Learned estimates of DFT results for real and hypothetical materials.

With ML-r²SCAN+rVV10, we obtain for single-layer Bi<sub>2</sub>Se<sub>3</sub> in contact with IrO<sub>2</sub>(110) an unrelaxed W<sub>sep</sub> of 1.1 J/m^2.

Calculations on S vacancy in SrCa2GeS4 (space group P31) (in the growth that favours it most) with ML-r²SCAN+rVV10 with HSE06 band edges (remark: further charges may be stable) yield a formation energy (E<sub>F</sub> = E<sub>g</sub>/2) of 2.2 eV.

Calculations on HfTe<sub>2</sub>(0001) on Lu<sub>2</sub>SiO<sub>5</sub>(10-1) with ML-r²SCAN+rVV10 with HSE06 band edges (remark: this method failed a lab check) yield an n-SBH of 3.3 eV.

With ML-DFT (r2SCAN), we obtain for InIrCl6 (space group R-3) a m<sub>e</sub>* of 1.9 m_e.

Calculations on amorphous Hf30As26Zn24Si20 oxide with ML-DFT (r2SCAN) (remark: a learned potential made the glass) yield an ε<sub>s</sub> of 11.

With ML-r²SCAN+rVV10 with HSE06 band edges, we obtain for Mo(110) on Si2N2O(110) (sinoite structure) an n-SBH of 3.8 eV.

Calculations on a neutral vacant Rb site in NpYRb<sub>2</sub>Te<sub>4</sub> (space group P2/m, #10) (Rb-rich) with ML-DFT (r2SCAN) yield an energy of formation of 2.3 eV.

With ML-DFT (r2SCAN), we obtain for Ag<sub>4</sub>SF<sub>10</sub> (space group I4/m, #87) a bulk modulus B of 65 GPa.

With ML-r²SCAN+rVV10, we obtain for Cd3ZnTe4 (space group Pmn21) a predicted band-gap energy of 1.3 eV.

With ML-r²SCAN+rVV10, we obtain for germanium-antimony-selenium glass (37 at.% Ge, 12 at.% Sb and 51 at.% Se) (remark: a learned potential made the glass) a formation energy relative to the pure elements of -0.1 eV per atom.

With ML-HSE06 on a learned potential's paths, we obtain for vacancy-mediated Zn self-diffusion in ZnS (space group F-43m, #216) (ion charge: 2, path: the easiest) a migration energy barrier of 1.2 eV.

Calculations on largely disordered Hf3Cu on amorphous Al2O3 with 4.5 O/nm² between them with ML-DFT (r2SCAN) (remark: a learned potential made the glass) yield a rigid work of separation of 3.3 J/m^2.

With ML-r²SCAN with hybrid band edges, we obtain for amorphous Ti0.7Sc0.3O1.85 on 4H-SiC (remark: a learned potential made the glass; this method failed a lab check) a conduction band offset (CBO, the insulator relative to the semiconductor) of -0.3 eV.

With ML-r²SCAN+rVV10, we obtain for germanium-tellurium-sulfur glass (15 at.% Ge, 30 at.% Te and 55 at.% S) (remark: a learned potential made the glass) a Young's modulus E of 16 GPa.

With ML-hybrid DFT (HSE06), we obtain for a P atom occupying a Si lattice site in MgCu<sub>2</sub>SiSe<sub>4</sub> (space group Pmn2<sub>1</sub>, #31) (remark: further charges may be stable) a (+/0) level relative to the valence band maximum of 1.1 eV.

Calculations on Sc<sub>3</sub>CuGd (space group I4mm, #107) with ML-DFT (PBEsol) yield an electron-phonon resistivity at 300 K of 89 μΩ cm.

Calculations on monolayer MoTe2 on Pb(110) with ML-r²SCAN+rVV10 with HSE06 band edges (remark: this method failed a lab check) yield an n-SBH of 0.4 eV.

Calculations on a native vanadium interstitial in V<sub>2</sub>PbO<sub>6</sub> (space group Pnma, #62) with ML-r²SCAN with HSE06 band edges (remark: further charges may be stable) yield a (+/0) level relative to the valence band maximum of 2.5 eV.

Calculations on Hf<sub>3</sub>Si<sub>2</sub>(110) on RbNdO<sub>2</sub>(0001) with ML-r²SCAN+rVV10 with HSE06 band edges (remark: this method failed a lab check; 4f levels left out) yield an n-SBH of 4.2 eV.

Calculations on Bi<sub>2</sub>Ir<sub>3</sub>Pr (space group P6/mmm, #191) with ML-DFT (r2SCAN) yield an E<sub>form</sub> of -0.2 eV per atom.

With ML-r²SCAN on a learned potential's paths, we obtain for Ca migration by the vacancy mechanism in Sr2CaSmRhO6 (space group Pc) (charge: 2, path: the easiest) a migration energy barrier of 1.7 eV.

With ML-DFT (r2SCAN), we obtain for Ti<sub>22</sub>Hf<sub>11.3</sub>O<sub>66.7</sub> glass (remark: a learned potential made the glass) an ε<sub>s</sub> of 26.

Calculations on Co<sub>2</sub>CuF<sub>6</sub> (space group P-31m, #162) with ML-r²SCAN+U and HSE06 yield an electronic contribution to the dielectric constant of 2.7.

With ML-r²SCAN+rVV10 with HSE06 band edges, we obtain for W<sub>5</sub>Si<sub>3</sub>(110) on HgF<sub>2</sub>(111) (remark: this method failed a lab check) an n-SBH of -0.2 eV.

With ML-hybrid DFT (HSE06), we obtain for amorphous As80Al20 oxynitride with 37% N (remark: a learned potential made the glass) a predicted gap with tail states of 3.4 eV.

With an ML model of a dielectric-dependent hybrid with spin–orbit coupling, we obtain for the interface of Ba<sub>0.5</sub>Sr<sub>0.5</sub>HfO<sub>3</sub> with KTaO<sub>3</sub>, coherently strained to (001)-oriented La<sub>0.5</sub>Bi<sub>0.5</sub>In<sub>0.5</sub>Y<sub>0.5</sub>O<sub>3</sub> (remark: this method failed a lab check) a CBM of the second layer relative to the first layer of -2.1 eV.

With ML-HSE06 with spin–orbit coupling, we obtain for the interface of GaAs with Al<sub>0.6875</sub>Ga<sub>0.3125</sub>As<sub>0.875</sub>P<sub>0.125</sub>, coherently strained to (110)-oriented GaAs (remark: this method failed a lab check) a VBM of the first layer relative to the second layer of 0.4 eV.

Calculations on the (100) surface of Ca3Sc4Al6Si3O24 (space group C2) with ML-r²SCAN+U+rVV10 yield an ionization potential (IP) of 6.3 eV.

With ML-hybrid DFT (HSE06), we obtain for Cu<sub>2</sub>Sr<sub>3</sub>P<sub>2</sub>O<sub>5</sub>S<sub>2</sub>(001) surface (space group I4/mmm, #139) (from the bulk band edges) an ionization potential (IP) of 6.0 eV.

With ML-r²SCAN with hybrid band edges, we obtain for the interface between a-Sn<sub>0.8</sub>Si<sub>0.2</sub>O<sub>2</sub> and single-layer MoS<sub>2</sub> (remark: a learned potential made the glass; this method failed a lab check) a conduction band offset (CBO, the insulator relative to the semiconductor) of -1.1 eV.

With ML-DFT (r2SCAN), we obtain for HfNi<sub>2</sub>Si(331) surface (space group Fm-3m, #225) a vacuum work function of 4.4 eV.

With ML-r²SCAN+rVV10, we obtain for Si<sub>28.7</sub>Al<sub>4.5</sub>Ca<sub>1.4</sub>O<sub>65.5</sub> glass (remark: a learned potential made the glass) a Young's modulus E of 71 GPa.